Surrogate-model predictions

estimated r²SCAN+rVV10 gives CuGaS<sub>2</sub>(110) on Ca<sub>2</sub>Ta<sub>2</sub>O<sub>7</sub>(110) a work of separation of 0.73 J/m².

estimated r²SCAN+rVV10 predicts that Pnma Cr3C2(001) on F-43m ZnSe(100) (remark: this method failed a lab check: work of separation) has a work of separation of 2.27 J/m².

estimated r²SCAN+rVV10 gives Ni<sub>3</sub>Sn<sub>4</sub>(20-1) on Nd<sub>2</sub>O<sub>2</sub>S(0001) (remark: this method failed a lab check: work of separation) a work of separation of 0.87 J/m².

estimated r²SCAN+rVV10 gives HfW<sub>2</sub>(100) on HoRh(100) a work of separation of 5.07 J/m².

estimated r²SCAN+rVV10 gives SrMg<sub>2</sub>As<sub>2</sub>(10-11) on HfSiO<sub>4</sub>(100) a work of separation of 0.64 J/m².

estimated r²SCAN+rVV10 predicts that a film of Al(111) on Ti-terminated Ti<sub>2</sub>SC(0001) (remark: this method has passed no lab check, and failed one on pairs that react) has a work of separation of 3.65 J/m².

estimated r²SCAN+rVV10 predicts that c-BN(110) on ZnSb(010) has a work of separation of 0.38 J/m².

estimated r²SCAN+rVV10 predicts that MoP(0001) on Ga(100) has a work of separation of 4.03 J/m².

estimated r²SCAN+rVV10 gives Co<sub>2</sub>FeSi(111) on ScTe(10-13) a work of separation of 3.03 J/m².

estimated r²SCAN+rVV10 gives orthorhombic lanthanum chromite (001)/perovskite lanthanum rhodate (001) a work of separation of 3.24 J/m².

estimated r²SCAN+rVV10 predicts that I41md NbAs(103) on P41212 TeO2(110) (remark: this method failed a lab check: work of separation) has a work of separation of 0.91 J/m².

estimated r²SCAN+rVV10 predicts that I4/mmm HfH2(101) on Pm-3m SrTiO3(100) (remark: this method failed a lab check: work of separation) has a work of separation of 1.66 J/m².

estimated r²SCAN+rVV10 predicts that SrAg<sub>5</sub>(0001) on LaSn<sub>3</sub>(111) has a work of separation of 1.66 J/m².

estimated r²SCAN+rVV10 gives NbSe<sub>2</sub>(0001) on Sr<sub>2</sub>NI(0001) (remark: this method failed a lab check: work of separation) a work of separation of 0.17 J/m².

estimated r²SCAN+rVV10 predicts that Na(110) on La2SiO5(100) (X1 oxyorthosilicate structure) (remark: this method failed a lab check: a work of adhesion's change between two substrates) has a work of separation of 0.71 J/m².

estimated r²SCAN+rVV10 gives I4/mmm Pt2Si(112) on Cmcm ZrSi(010) a work of separation of 2.99 J/m².

estimated r²SCAN+rVV10 predicts that YbSi<sub>2</sub>(11-20) on CuInSe<sub>2</sub>(110) (remark: this method failed a lab check: work of separation) has a work of separation of 0.8 J/m².

estimated r²SCAN+rVV10 gives Cmcm LaRh(010) on P63/mmc MoTe2(0001) (remark: this method failed a lab check: work of separation) a work of separation of 0.78 J/m².

estimated r²SCAN+rVV10 gives Ce(001) on HfSi(210) (FeB structure) (remark: this method has passed no lab check, and failed one on pairs that react) a work of separation of 2.46 J/m².

estimated r²SCAN+rVV10 predicts that I41/amd Sn(100) on Pbcn CaNb2O6(100) (remark: this method failed a lab check: work of separation) has a work of separation of 0.34 J/m².

estimated r²SCAN+rVV10 gives LaH<sub>2</sub>(110) on Hf(0001) a work of separation of 1.91 J/m².

estimated r²SCAN+rVV10 predicts that P63/mmc TaS2(0001) on P63/mmc Ru2B3(10-10) has a work of separation of 2.04 J/m².

estimated r²SCAN+rVV10 gives I4/mmm Ca4As2O(001) on Pa-3 RuTe2(100) a work of separation of 0.61 J/m².

estimated r²SCAN+rVV10 gives CuAu<sub>3</sub>(110) on Sr<sub>2</sub>NBr(10-14) (remark: this method failed a lab check: work of separation) a work of separation of 1.52 J/m².

estimated r²SCAN+rVV10 gives TiSe<sub>2</sub>(0001) on hexagonal MoS<sub>2</sub>(0001) (remark: this method failed a lab check: work of separation) a work of separation of 0.31 J/m².

estimated r²SCAN+rVV10 predicts that Pm-3n Nb3Ge(100) on I41/a CaWO4(001) (remark: this method failed a lab check: work of separation) has a work of separation of 1.79 J/m².

estimated r²SCAN+rVV10 predicts that hexagonal Co(10-10) on Ru<sub>7</sub>B<sub>3</sub>(10-10) has a work of separation of 4.65 J/m².

estimated r²SCAN+rVV10 predicts that ZrSi<sub>2</sub>(021) on Hf<sub>2</sub>Si(211) has a work of separation of 3.31 J/m².

estimated r²SCAN+rVV10 predicts that a film of Pt<sub>3</sub>Sn(111) on LaPO<sub>4</sub>(001) (remark: this method failed a lab check: a work of adhesion's change between two substrates) has a work of separation of 0.74 J/m².

estimated r²SCAN+rVV10 predicts that BiAlO<sub>3</sub>(11-20) on CaTiO<sub>3</sub>(001) has a work of separation of 2.75 J/m².

estimated r²SCAN+rVV10 predicts that NbC(100) on Pd<sub>13</sub>Te<sub>3</sub>(100) has a work of separation of 2.87 J/m².

estimated r²SCAN+rVV10 gives MgAu(100) on LaRh(010) a work of separation of 1.97 J/m².